A fitted model's guesses for real and hypothetical materials (not first-principles results)

Ge5H4BrClCuP (P2_1/c) | ML-r2SCAN+rVV10 shifted to the HSE06 gap | refractive index at 589 nm 2.93
Gd2H2ClF3 (P3m1) | ML-r2SCAN+rVV10 shifted to the HSE06 gap | refractive index at 589 nm 1.82
Rh2HgS4 (Fd-3m) | ML-r2SCAN shifted to the HSE06 gap | refractive index at 589 nm 4.33
Sn3RbK2Cl9 (R32) | ML-r2SCAN+rVV10 shifted to the HSE06 gap | refractive index at 589 nm 2.01
LiC5O7(OH)2 (P2_1/c) | ML-r2SCAN shifted to the HSE06 gap | refractive index at 589 nm 1.67
Y2SeF4 (P4_2/mnm) | ML-r2SCAN shifted to the HSE06 gap | refractive index at 589 nm 1.98
Ti3Lu4O12 (P-3m1) | ML-r2SCAN shifted to the HSE06 gap | refractive index at 589 nm 2.23
HgRa2F6 (P1) | ML-r2SCAN shifted to the HSE06 gap | refractive index at 589 nm 1.62
KLiTlSb (R3m) | ML-r2SCAN shifted to the HSE06 gap with spin–orbit coupling | refractive index at 589 nm 3.95
Mg2Ni4N12 (P-1) | ML-r2SCAN+rVV10 shifted to the HSE06 gap | refractive index at 589 nm 3.10
LaBr2F (Pnma) | ML-r2SCAN shifted to the HSE06 gap | refractive index at 589 nm 1.94
RbK4I5 (Immm) | ML-r2SCAN+rVV10 shifted to the HSE06 gap | refractive index at 589 nm 1.75
TaLu3O7 (C222_1) | ML-r2SCAN shifted to the HSE06 gap | refractive index at 589 nm 2.05
lithium hexafluoroarsenate (R-3) | ML-r2SCAN shifted to the HSE06 gap | refractive index at 589 nm 1.41
InRb3Br6 (I-4) | ML-r2SCAN+rVV10 shifted to the HSE06 gap | refractive index at 589 nm 1.77
monoclinic MoMnSr2O6 | ML-r2SCAN shifted to the HSE06 gap | refractive index at 589 nm 2.61
Li3InI6O18 (P-1) | ML-r2SCAN shifted to the HSE06 gap | refractive index at 589 nm 2.03
CaNaP (P-62m) | ML-r2SCAN+rVV10 shifted to the HSE06 gap | refractive index at 589 nm 2.97
ZnDyO3 (P2_1/c) | ML-r2SCAN+U shifted to the HSE06 gap | refractive index at 589 nm 2.26
Cs3ClBr2 (Imm2) | ML-r2SCAN+rVV10 shifted to the HSE06 gap | refractive index at 589 nm 1.62
Co2Ac2SeSO3 (C2/c) | ML-r2SCAN shifted to the HSE06 gap | refractive index at 589 nm 2.42
ferrous bromide (C2/m) | ML-r2SCAN+U+rVV10 shifted to the HSE06 gap | refractive index at 589 nm 2.08
GdCsSe4 (P4/nbm) | ML-r2SCAN+rVV10 shifted to the HSE06 gap | refractive index at 589 nm 2.95
Nb9Se3I14Br7 (Imma) | ML-r2SCAN+rVV10 shifted to the HSE06 gap | refractive index at 589 nm 2.83